Machine-learning estimates, not calculations

When the cubic CuAu3(110)/cubic Ta3Al2C(110) interface is calculated with ML-r2SCAN+rVV10, the work of separation is 4.1 J m⁻². When Pm-3m YPt3(110) on P6/mmm AlB2(10-11) is calculated with ML-r2SCAN+rVV10, the work of separation is 4.1 J m⁻². We ran ML-r2SCAN+rVV10 on the orthorhombic Nb3B4(001)/orthorhombic Ba2ZnAs2(010) interface (remark: this method failed a lab check: work of separation) and found that its work of separation is 1.93 J m⁻². We ran ML-r2SCAN+rVV10 on the rhombohedral Ti2O3(0001)/trigonal BaSb2O6(10-11) interface (remark: this method failed a lab check: work of separation) and found that its work of separation is 2.81 J m⁻². When the cubic LaRu2(111)/tetragonal Mo5Si3(110) interface is calculated with ML-r2SCAN+rVV10, the work of separation is 3.46 J m⁻². When the hexagonal Zr(0001)/orthorhombic Ag2SO4(001) interface is calculated with ML-r2SCAN+rVV10 (remark: this method failed a lab check: work of separation), the work of separation is 3.41 J m⁻². We ran ML-r2SCAN+rVV10 on I-43d Y2C3(100) on F-43m GaAs(100) (remark: this method failed a lab check: work of separation) and found that its work of separation is 2.2 J m⁻². We ran ML-r2SCAN+rVV10 on Im-3m Ta(110) on R-3m RbLaSe2(10-14) (remark: this method failed a lab check: work of separation) and found that its work of separation is 1.23 J m⁻². When the tetragonal Pd4S(001)/cubic TmIn3(100) interface is calculated with ML-r2SCAN+rVV10, the work of separation is 3.46 J m⁻². When the tetragonal NbAs(001)/tetragonal RuIn3(101) interface is calculated with ML-r2SCAN+rVV10 (remark: this method failed a lab check: work of separation), the work of separation is 3.27 J m⁻². We ran ML-r2SCAN+rVV10 on R-3m Y2C(0001) on R-3c GaF3(11-20) (remark: this method failed a lab check: work of separation) and found that its work of separation is 3.7 J m⁻². We ran ML-r2SCAN+rVV10 on the hexagonal SrCuAs(11-20)/trigonal Ge2Sb2Te5(0001) interface and found that its work of separation is 0.67 J m⁻². When the hexagonal CdSe(11-20)/tetragonal CaMoO4(112) interface is calculated with ML-r2SCAN+rVV10, the work of separation is 0.57 J m⁻². We ran ML-r2SCAN+rVV10 on the orthorhombic YGe(001)/rhombohedral RbNdS2(0001) interface (remark: this method failed a lab check: work of separation) and found that its work of separation is 0.24 J m⁻². We ran ML-r2SCAN+rVV10 on Im-3m Fe(110) on P21/m In6S7(100) (remark: this method failed a lab check: work of separation) and found that its work of separation is 2.24 J m⁻². We ran ML-r2SCAN+rVV10 on the orthorhombic BaPd(010)/hexagonal Ti(10-11) interface and found that its work of separation is 1.93 J m⁻². We ran ML-r2SCAN+rVV10 on P21/m MoTe2(001) on P63/mmc LaSeF(10-12) (remark: this method failed a lab check: work of separation) and found that its work of separation is 0.44 J m⁻². When the cubic Ag(111)/monoclinic Bi2O3(010) interface is calculated with ML-r2SCAN+rVV10 (remark: this method failed a lab check: work of separation), the work of separation is 0.53 J m⁻². When the cubic BaF2(111)/orthorhombic AgCuS(001) interface is calculated with ML-r2SCAN+rVV10, the work of separation is 0.56 J m⁻². When the tetragonal TiSb2(110)/tetragonal V3B2(100) interface is calculated with ML-r2SCAN+rVV10, the work of separation is 3.23 J m⁻². When the monoclinic ZrTe3(10-1)/tetragonal MnPt(110) interface is calculated with ML-r2SCAN+rVV10, the work of separation is 1.73 J m⁻². We ran ML-r2SCAN+rVV10 on Fm-3m LaSe(100) on P41212 Ti5Si4(001) and found that its work of separation is 1.63 J m⁻². We ran ML-r2SCAN+rVV10 on the tetragonal AlInAs2(100) [zincblende (110)]/orthorhombic Sr3SiO(100) interface and found that its work of separation is 0.97 J m⁻². We ran ML-r2SCAN+rVV10 on the cubic VH2(110)/orthorhombic Pb2OClF(010) interface (remark: this method failed a lab check: work of separation) and found that its work of separation is 0.65 J m⁻².